formula  symmetry  functional  modulus of rigidity (G) [GPa]
LaZrN  Cmcm  ML-r²SCAN  42
NaCaSnOP  R3m, No. 160  ML-r²SCAN+rVV10  29
LuScCo$_5$Ge$_2$  P2$_1$/c, No. 14  ML-r²SCAN  63
BiPt$_2$F$_3$  P3m1, No. 156  ML-r²SCAN+rVV10  17
AlZr12Hf2RuO32  Fmm2  ML-r²SCAN  76
RbKTe2  Pbam  ML-r²SCAN+rVV10  11
Ta$_4$C$_2$N  C2/m, No. 12  ML-r²SCAN  160
HfAl$_{12}$  Im$\bar{3}$, No. 204  ML-r²SCAN  39
C14H12CoB4O2  C2/c  ML-r²SCAN+rVV10  8
PdYSb  F$\bar{4}$3m, No. 216  ML-r²SCAN  47
La$_2$ZnSi  P2$_1$/m, No. 11  ML-r²SCAN  28
Cs5Hg19  I4/m  ML-r²SCAN  5
C3H5LiO2  P21/c  ML-r²SCAN+rVV10  7
Y$_2$ScCu$_4$Si$_4$  Immm, No. 71  ML-r²SCAN  85
BiGa$_2$Al(BO$_3$)$_4$  C2, No. 5  ML-r²SCAN  87
Tl$_2$ScPuS$_4$  P2/m, No. 10  ML-r²SCAN+rVV10  28